Estimates, from a fitted model

ML-estimated elastic constant C11 [GPa]
TlCs2SbI6, 28
Yb13K, 25
Pt0.28Rh0.72, 400
AgEuCl3, 51
Nd3Si13Rh4, 220
Au3Ni, 200
indium arsenate, 190
Os0.5La0.5B1.97, 400
antimony phosphide, 120
GaNaS2, 77
Y1.85La0.15Ge2O7, 230
Ge0.94Si0.06, 120